Learned estimates of DFT results for possibly hypothetical materials (not first-principles results):

- Au, As as a dilute alloying solute: ML-DFT (r2SCAN) heat of solution ΔH_sol from the pure element 0.94 eV